crystal	symmetry	system	theory	remark	transition level above valence band (+1/0) [eV]
MoMgO₄	P2/c	Mo self-interstitial	ML-r²SCAN with HSE06 band edges	further charges may be stable	3.24
Mo₂HfO₈	C2/c	Br dopant on an O site	ML-HSE	further charges may be stable	3.12